Estimated by a model fitted to DFT

| compound | method | remark | work of interfacial separation [J m⁻²] |
|---|---|---|---|
| FeAl3Si2 (001) [Pbcn]/SrN6 (001) [Fddd] interface | ML-predicted r²SCAN+rVV10 | this method failed a lab check: work of separation | 1.15 |
| Mo (110) [Im-3m]/Tc (10-11) [P63/mmc] interface | ML-predicted r²SCAN+rVV10 | - | 5.64 |
| GdSb (100) [Fm-3m]/Cu2O (110) [Pn-3m] interface | ML-predicted r²SCAN+rVV10 | this method failed a lab check: work of separation | 1.8 |
| CoGa3 (001) [P42/mnm]/MoP (10-10) [P-6m2] interface | ML-predicted r²SCAN+rVV10 | - | 2.97 |